# Surrogate-model predictions for materials that may not exist (not first-principles results)

| Crystal | Space group | System | Theory | Remark | Result |
|---|---|---|---|---|---|
| amorphous Hf47Ge35Ta18 oxide | - | - | ML-DFT (r2SCAN) | a learned potential made the glass | ε(0) 14 |
| orthorhombic CaGa2Se4 | Fddd | Ga-on-Ca antisite | ML-r²SCAN with HSE06 band edges | further charges may be stable | (0/+) CTL above the VBM 1.0 eV |
| GaAs0.125P0.875/Zn0.4375Cd0.1875Mg0.375S heterojunction, coherently strained to (110)-oriented InP | - | - | ML-HSE06 + spin-orbit coupling | this method failed a lab check | conduction band offset ΔE_c (positive if lower in GaAs0.125P0.875) 0.2 eV |
| bilayer of CdI2O6 | - | - | ML-r²SCAN+rVV10 | this method failed a lab check | work of adhesion (W_ad) 0.79 J/m2 |
| rhombohedral Y2Fe5Co5Si6 | R32 | (0001) surface plane | ML-DFT (PBEsol) | - | surface energy γ 2.3 J/m2 |
| Ni2ZrO4 | P21/c | - | ML-HSEsol | - | ΔH_f -2.3 eV per atom |
| Se60Sb17S16Ge7 glass | - | - | ML-r²SCAN+D3 | a learned potential made the glass | formation energy -0.1 eV per atom |
| tetragonal Li2AlGaS4 | I-4 | Li interstitial migration, ion charge: 1, path: the easiest | ML-HSE06 on a learned potential's paths | - | barrier height for migration 0.5 eV |